Estimates, from a fitted model

ML-estimated energy gap [eV]
Mn0.6Sn0.4Te 0.65
HfTe1.8S0.2 0.29
MoCoBi1.94P0.06O6 1.80
P4/nmm GeMg3O5 6.19
Ce2SiTeS4 2.21
Ba2SbS6I 2.28
As0.67Ga0.7In0.3P0.33 1.51
K2ZnSiTe4 (No. 82) 1.82
Sn0.39Ge0.61S 1.37
KLa(PO4)F 7.09
Hg0.97Zn0.03In2Se4 1.35
CaNb2P2S11 1.84
TlAl(SeO3)2 4.61
K2Hg3S4 (No. 15) 2.55
CrLa3Se7V (No. 173) 0.78
CoNi2BiSe3O11 3.18
CsSr2Nb3S10 1.46
TeBa2S 3.30
Sb2Te0.3Se2.7 0.82
Mg5B0.75Au2.25O9F 2.82
SrLa2BeS5 2.94
CsCd4B5Te12 1.81
Ce2O6VZn 1.33
CuSb(SiSe3)2 1.44
Ca0.1Cu1.82O0.99N0.09 2.05
HoC6N9 (No. 63) 4.46
KEuF3 3.02
Cs7Zn4Ga5S15 3.74
Cu1.87Cd0.05O0.99N0.09 2.23
Cd0.97Ca0.03OP0.08 2.61
LiTiAg3Se4 1.71
Sr0.13Pb0.87Se 0.54